* rhombohedral ZnGeO3 (space group R-3), point defect F_O: ML-r2SCAN with HSE06 band edges (remark: further charges may be stable) transition level above valence band (+1/0) 4.41 eV
* tetragonal Co4V3 (space group I4/mmm): ML-DFT (PBEsol) resistivity at 300 K 50 μΩ cm
* monoclinic AlSbPo (space group Pm): ML-HSE06 hybrid DFT electronic permittivity 9.2
* Li2ZnIn2AlTe6 (space group P-1), (01-4) surface: ML-r2SCAN meta-GGA surface energy 0.25 J/m2
* cubic YTlSe2 (space group Fd-3m): ML-r2SCAN meta-GGA formation energy -1.59 eV/atom
* trigonal Ge2As2Se5 (space group P-3m1), point defect S_i: an ML model of the study of a defect (r2SCAN+rVV10, against HSE06's band edges) (remark: further charges may be stable) defect's formation energy in mid-gap, under the growth that favours it 1.10 eV
* Bi7AlGe8Te20 (space group P3m1), neutral Te vacancy, Te-rich: ML-r2SCAN meta-GGA formation energy 1.59 eV
* rhombohedral SnCd3Cu9Sb3Te13 (space group R3c): ML-r2SCAN meta-GGA mean lattice thermal conductivity with one isotope of each element at 300 K by the Boltzmann equation in r2SCAN 0.80 W/(m K)
* crystalline BiWN2 on amorphous HfO2: ML-r2SCAN meta-GGA (remark: a learned potential made the glass) unrelaxed work of separation 1.10 J/m²
* orthorhombic Zn4Au2Sr3 (space group C222): ML-r2SCAN meta-GGA plasma frequency 4.04 eV
* rhombohedral SrMgGe2O6 (space group R-3): ML-r2SCAN meta-GGA electronic permittivity 3.18
* cubic perovskite MgTlF3: ML-r2SCAN meta-GGA bulk modulus 82 GPa
* hexagonal AcCs2F6 (space group P-62m), (10-10) surface plane: ML-RPBE adsorption energy of H by RPBE -1.60 eV
* amorphous Sb11Se89: ML-r2SCAN with HSE06's shift (remark: a learned potential made the glass; this method failed a lab check) predicted Tauc gap 1.31 eV
* 1L-HfS2 in contact with RuAl(110): ML-r2SCAN+rVV10 with HSE06 band edges (remark: this method failed a lab check) electron barrier 0.46 eV
* 1L-ZrSe3 in contact with TaS2: ML-r2SCAN+rVV10 with HSE06 band edges (remark: this method failed a lab check) electron barrier 1.10 eV